Estimates, from a fitted model

Columns: ML-estimated refractive index; ML-estimated average volume per atom [Å³]; ML-estimated indentation hardness [GPa]
MgH$_{2}$Se$_{2}$ = 2.01 19.40 1.1
YBSO$_{2}$ = 1.89 17.26 5.7
Re$_{2}$Mn$_{2}$H$_{8}$Se$_{3}$O$_{12}$ = 1.91 13.05 2.0
ZrGe$_{3}$C$_{2}$Cl$_{2}$O$_{9}$ = 1.67 17.90 3.9
Fe$_{2}$GeO$_{5}$ = 2.22 11.14 7.7
CaTa2Nb4Ga6O25 = 2.16 11.33 10
Cl$_{2}$H$_{4}$O$_{2}$Pb = 1.82 14.63 0.77
Y$_{2}$CaS$_{4}$ = 2.38 23.4 3.2
Li6MoZr4S2N8 = 2.69 12.03 7.7
Zn$_{2}$GeS$_{4}$ = 2.32 21.1 3.5
NiH$_{2}$S$_{2}$ [P-3m1, trigonal] = 2.40 13.06 2.2
HgP$_{2}$H$_{6}$Br$_{2}$ = 1.96 16.50 0.9
Pb$_{0.53}$Cd$_{0.47}$F$_{2}$ = 1.68 15.39 1.4
V2ZnH12Se2O14 [P21/c] = 1.73 9.75 2.1
PtAg$_{2}$Cl$_{6}$ = 2.22 22.9 0.8
Ba$_{2}$GeS$_{3.68}$Se$_{0.32}$ = 2.21 27.5 2.2
NaK2N = 2.10 29.8 1.0
KCr$_{0.97}$Zn$_{0.03}$O$_{2}$ = 2.05 12.08 7.1
LaPt$_{0.25}$N$_{0.75}$P = 3.57 19.39 6.4
ZnTiSeO$_{6}$ = 2.11 11.08 6.4
Sn0.08Ge0.92Se = 4.14 23.8 1.3
Ca$_{0.35}$Sr$_{0.33}$Pb$_{0.08}$Ba$_{0.24}$F$_{2}$ [Fm-3m, cubic] = 1.49 15.93 2.1
CoCu$_{2}$I$_{4}$ [I-42m, tetragonal] = 2.49 30.4 1.3
K$_{2}$As$_{2}$Se$_{3}$O$_{12}$ = 1.74 15.02 2.5